Machine-learning estimates, not calculations

surrogate r2SCAN+rVV10 run on fcc Al(111)/rhombohedral KLaTe₂(0001) interface (remark: this method failed a lab check: work of separation) finished: work of separation = 0.21 J/m^2